Estimates from a network trained on simulations for possibly hypothetical materials:

Calculations on a neutral N vacancy in CaTi4N6 (space group P21/m) (N-rich) with ML-r²SCAN yield a formation energy of 1.58 eV.